Neural-network predictions for real and hypothetical materials (not calculations):

Mg7Zn4SnO12 in R3 by ML-GW (G0W0@r2SCAN) => estimated band-gap energy 3.05 eV
CdNpCl₇ in P2₁/m by ML-HSE => estimated band-gap energy 2.34 eV
Cs₄Zr₅O₁₂ in R3̄m by ML-HSE => estimated band-gap energy 5.04 eV
Bi₂PdF₈ in C2/m by ML-HSE => estimated band-gap energy 3.66 eV
Tl2FeIrCl8O2 in P-1 by ML-HSE => estimated band-gap energy 0.70 eV
Ga₃Fe₂Se₅O₂₀F₅ in C2/c by ML-HSE => estimated band-gap energy 3.93 eV
Cs₂LiAlGa₂ in Cmce by ML-HSE => estimated band-gap energy 0.15 eV
Nb9In6Si4Se3S18 in P-42m by ML-HSE => estimated band-gap energy 0.00 eV